Estimates for ideal, clean interfaces

- Fd-3m Si(110) on Pm-3m KTaO3(110): ML-estimated r2SCAN+rVV10 work of separation 1.7 J/m²
- C15 NdMg2 (111)/MAX-phase Ti2AlN (0001): ML-estimated r2SCAN+rVV10 work of separation 2.9 J/m²